Values estimated by a neural network:

Within ML-r2SCAN+rVV10, amorphous Sn0.73Te0.16B0.11O1.945 (remark: a learned potential made the glass) is found to have a formation energy of -1.7 eV/atom.